Machine-learning estimates, not calculations

According to estimated DFT-HSE06, Te on Si's site next to interstitial Be in 4H-SiC (space group P63mc) has a binding energy Eb for EF = Ev + Eg/2 (positive means attraction) of -0.27 eV. At the ML-predicted DFT-HSE06 level, C on O's site next to S on O's site in HfZrO4 (space group Pc) (an ordered alloy) shows a binding energy Eb for (C_{O}–S_{O})[0] formed from C_{O}[0] + S_{O}[0] (positive means attraction) of 1.56 eV.